Machine-learning estimates, not calculations

monoclinic HfO2 (P2_1/c, no. 14), indium diffusing interstitially, +1 charge state by ML-predicted r²SCAN -> migration barrier 2.2 eV
m-ZrO2, complex of a tungsten substitutional on zirconium and carbon in an interstitial position by ML-predicted HSE06 -> association energy for W_Zr′ + C_i′′ → (W_Zr–C_i)′′′ (energy released on pairing) 0.67 eV